Surrogate-model predictions

## hexagonal Zr5Al3C(10-10) on top of orthorhombic perovskite YScO3(100)
ML-r²SCAN+rVV10 results
remark: this method failed a lab check: work of separation
work of separation: 1.95 J/m²

## cubic Cu3Au(100) on top of orthorhombic Ba2ZnBi2(010)
ML-r²SCAN+rVV10 results
remark: this method failed a lab check: work of separation
work of separation: 1.41 J/m²

## cubic TaIr3(100) on top of cubic CoGa(110)
ML-r²SCAN+rVV10 results
work of separation: 4.65 J/m²

## tetragonal HfSiS(001) on top of cubic ScPd3(110)
ML-r²SCAN+rVV10 results
work of separation: 1.62 J/m²

## cubic ZrIr3(100) on top of cubic Xe(100)
ML-r²SCAN+rVV10 results
remark: this method failed a lab check: work of separation
work of separation: 0.29 J/m²

## Pnma NiGe(001) on Pnma LaAsTe(001)
ML-r²SCAN+rVV10 results
remark: this method failed a lab check: work of separation
work of separation: 1.24 J/m²

## I4/mcm Pt3Ge(112) on Fd-3m MgAl2O4(110)
ML-r²SCAN+rVV10 results
remark: this method failed a lab check: work of separation
work of separation: 1.28 J/m²

## B2 TmTl(110) on top of cuprite Cu2O(110)
ML-r²SCAN+rVV10 results
remark: this method failed a lab check: work of separation
work of separation: 3.19 J/m²

## TiSi2(010) (Cmcm) on top of body-centered cubic Na(110)
ML-r²SCAN+rVV10 results
work of separation: 1.48 J/m²

## P6/mmm La10Si8O3(10-10) on R-3m PtCoO2(0001)
ML-r²SCAN+rVV10 results
work of separation: 4.9 J/m²

## Cu3Au(111)/SnO2(110)
ML-r²SCAN+rVV10 results
remark: this method failed a lab check: a work of adhesion's change between two substrates
work of separation: 1.55 J/m²

## I41/amd Sn(110) on P-3m1 MgAl2C2(0001)
ML-r²SCAN+rVV10 results
remark: this method failed a lab check: work of separation
work of separation: 0.89 J/m²

## CaF2-type NiSi2(111) on top of A15 Cr3Si(110)
ML-r²SCAN+rVV10 results
work of separation: 4.67 J/m²

## orthorhombic BaAg2(011) on top of orthorhombic IrGe(011)
ML-r²SCAN+rVV10 results
work of separation: 2.02 J/m²

## Fdd2 Y3Ge5(011) on P-1 HfZrO4(001) [baddeleyite (001)]
ML-r²SCAN+rVV10 results
remark: this method failed a lab check: work of separation
work of separation: 1.26 J/m²

## P6/mmm CoSn(20-21) on P63/mmc Sm(0001)
ML-r²SCAN+rVV10 results
work of separation: 2.89 J/m²

## cubic ZnSe(100) on top of cubic Cu3NbSe4(100)
ML-r²SCAN+rVV10 results
work of separation: 0.9 J/m²

## Nb(110) on MoSi2(110) (molybdenum disilicide structure)
ML-r²SCAN+rVV10 results
remark: this method has passed no lab check, and failed one on pairs that react
work of separation: 4.43 J/m²

## P4/mbm YB4(100) on P6/mmm ThNi2(10-11)
ML-r²SCAN+rVV10 results
work of separation: 2.67 J/m²

## tetragonal Ta4N5(100) on top of monoclinic NbAs2(20-1)
ML-r²SCAN+rVV10 results
work of separation: 2.09 J/m²

## orthorhombic AlGaN2(100) [wurtzite (11-20)] on top of rhombohedral MgPdF6(01-12)
ML-r²SCAN+rVV10 results
work of separation: 2.24 J/m²

## cubic TbHg(100) on top of hexagonal Li3P(0001)
ML-r²SCAN+rVV10 results
remark: this method failed a lab check: work of separation
work of separation: 1.31 J/m²

## cubic TiN(100) on top of tetragonal AgGaS2(101)
ML-r²SCAN+rVV10 results
remark: this method failed a lab check: work of separation
work of separation: 0.92 J/m²

## fcc Cu(110) on top of hexagonal NbN(10-12)
ML-r²SCAN+rVV10 results
work of separation: 3.38 J/m²